ML-r²SCAN+rVV10 with HSE06 band edges gives W(110) on NaCl(110) (rock salt structure) an n-type Schottky barrier of 2.1 eV.
ML-r²SCAN+rVV10 with HSE06 band edges gives Co(0001) on BN(110) (zinc blende structure) an n-type Schottky barrier of 3.0 eV.
ML-r²SCAN+rVV10 with HSE06 band edges predicts that Be(0001)/tetragonal zirconia-type ZrO2(101) has an n-type Schottky barrier of 1.6 eV.
ML-r²SCAN+rVV10 with HSE06 band edges predicts that CuPd(110)/LiF(001) has an n-type Schottky barrier of 6.4 eV.
ML-r²SCAN+rVV10 with HSE06 band edges gives Zn(0001)/Sr-ended SrHfO3(010) an n-type Schottky barrier of 2.4 eV.
ML-r²SCAN+rVV10 with HSE06 band edges gives CuAu(101)/LaAlO3(10−14) an n-type Schottky barrier of 1.8 eV.
ML-r²SCAN+rVV10 with HSE06 band edges predicts that TiN(001) on BaO(001) (rock salt structure) has an n-type Schottky barrier of 0.3 eV.
ML-r²SCAN+rVV10 with HSE06 band edges gives Al(001)/Pb-ended PbTiO3(100) an n-type Schottky barrier of 0.9 eV.
ML-r²SCAN+rVV10 with HSE06 band edges gives W(110)/tetragonal zirconia-type ZrO2(001) an n-type Schottky barrier of 1.4 eV.
ML-r²SCAN+rVV10 with HSE06 band edges gives Ti(0001) on BN(110) (zinc blende structure) an n-type Schottky barrier of 3.3 eV.
ML-r²SCAN+rVV10 with HSE06 band edges predicts that Ag(111)/Nb2O5(111) has an n-type Schottky barrier of 0.5 eV.
ML-r²SCAN+rVV10 with HSE06 band edges gives Pt(111) on LiYF4(112) (scheelite structure) an n-type Schottky barrier of 5.2 eV.
ML-r²SCAN+rVV10 with HSE06 band edges gives TiN(001)/baddeleyite-type ZrO2(001) an n-type Schottky barrier of 0.9 eV.
ML-r²SCAN+rVV10 with HSE06 band edges predicts that Ir(001)/YF3(010) has an n-type Schottky barrier of 4.5 eV.
ML-r²SCAN+rVV10 with HSE06 band edges predicts that CuPd(110)/CeO2(111) has an n-type Schottky barrier of 0.9 eV.
ML-r²SCAN+rVV10 with HSE06 band edges gives CuAu(101)/polar orthorhombic hafnia-type HfO2(100) an n-type Schottky barrier of 2.0 eV.
ML-r²SCAN+rVV10 with HSE06 band edges gives Tl(0001) on LaScO3(100) (orthorhombic perovskite structure) an n-type Schottky barrier of 2.3 eV.
ML-r²SCAN+rVV10 with HSE06 band edges predicts that Ta(110) on BN(110) (zinc blende structure) has an n-type Schottky barrier of 3.3 eV.
ML-r²SCAN+rVV10 with HSE06 band edges gives Al3Sc(111)/CaF2(110) an n-type Schottky barrier of 3.3 eV.
ML-r²SCAN+rVV10 with HSE06 band edges gives Pd(001)/LiTaO3(10−10) an n-type Schottky barrier of 2.1 eV.
ML-r²SCAN+rVV10 with HSE06 band edges gives Ag(001) on Ti-ended CaTiO3(010) (orthorhombic perovskite structure) an n-type Schottky barrier of 0.3 eV.
ML-r²SCAN+rVV10 with HSE06 band edges gives In(101)/LaInO3(010) an n-type Schottky barrier of 1.5 eV.
ML-r²SCAN+rVV10 with HSE06 band edges gives Rh(111)/MgTiO3(10−14) an n-type Schottky barrier of 1.5 eV.
ML-r²SCAN+rVV10 with HSE06 band edges predicts that Ce(001) on Ti-ended CaTiO3(010) (orthorhombic perovskite structure) has an n-type Schottky barrier of 0.1 eV.
ML-r²SCAN+rVV10 with HSE06 band edges gives Re(0001)/BaF2(110) an n-type Schottky barrier of 3.4 eV.
ML-r²SCAN+rVV10 with HSE06 band edges gives Pt(001) on SrMoO4(112) (scheelite structure) an n-type Schottky barrier of 1.8 eV.
ML-r²SCAN+rVV10 with HSE06 band edges predicts that Sb(0001)/Ta2O5(111) has an n-type Schottky barrier of 1.3 eV.
ML-r²SCAN+rVV10 with HSE06 band edges predicts that CoAl(110)/LiTaO3(10−10) has an n-type Schottky barrier of 1.2 eV.
ML-r²SCAN+rVV10 with HSE06 band edges predicts that Ta(110)/LiTaO3(11−20) has an n-type Schottky barrier of 1.1 eV.
ML-r²SCAN+rVV10 with HSE06 band edges gives Al(111)/CeO2(111) an n-type Schottky barrier of 0.7 eV.
ML-r²SCAN+rVV10 with HSE06 band edges predicts that Sn(100)/quartz-type GeO2(0001) has an n-type Schottky barrier of 0.3 eV.
ML-r²SCAN+rVV10 with HSE06 band edges gives Pb(111)/LaPO4(010) an n-type Schottky barrier of 3.4 eV.